Approximate values from a learned model for materials that may not exist:

ML-r2SCAN run on Ba2Ir3O8 (P-31m) finished: modulus of elasticity in shear = 31.8 GPa
ML-r2SCAN run on Pt10As3S17 (Pmmm) finished: modulus of elasticity in shear = 37.6 GPa
ML-r2SCAN run on NbCoGe2 (P4mm) finished: modulus of elasticity in shear = 96 GPa
ML-r²SCAN+U run on La7AgCu16O32 (P2) finished: modulus of elasticity in shear = 58 GPa